Within ML-PBEsol, P<sub>3</sub>SiSr<sub>8</sub>Zn<sub>4</sub> (C2/m) is found to have a G of 18.6 GPa.
Within ML-r2SCAN, NiCu3Al4 (R-3m) is found to have a G of 65 GPa.